Neural-network predictions for possibly hypothetical materials

When the (010) face of monoclinic potassium thulium zirconium selenide KTmZrSe4 (space group P2/c) is calculated with ML-r²SCAN+rVV10 (remark: 4f levels left out), the ionization potential is 4.75 eV.

We ran ML-r²SCAN on the (100) face of tetragonal NaSr4GeSe4 (space group P-4) and found that its ionization potential is 3.62 eV.